Estimates, from a fitted model

For each compound: ML-estimated out-of-plane lattice constant [nm]; ML-estimated heat of formation [eV/atom]
Li1 Mg1 Nd1 P2 [P-3m1] = 0.724, -1.21
Ba2 Cl1 Co1 O3 [P4/nmm] = 1.699, -2.45
Ca3 Cl2 In2 O5 [I4/mmm] = 2.084, -2.61
TlGdO2 [R-3m] = 2.025, -2.56
F6 Ni1 Rb1 [R-3] = 0.894, -1.83
Br6 Cs2 Li1 Sc1 [R-3m] = 1.622, -2.08
HfZn2P2 [P-3m1] = 1.067, -0.72
Pr1 Sc2 Si2 [I4/mmm] = 0.962, -0.86